Output of a DFT surrogate for real and hypothetical materials:

When CdAlBiTe (R3m) is calculated with ML-r2SCAN and r2SCAN+rVV10, the εs is 14.
When MgGa2Hf2Se8 (P-3m1) is calculated with ML-r2SCAN and r2SCAN+rVV10, the εs is 17.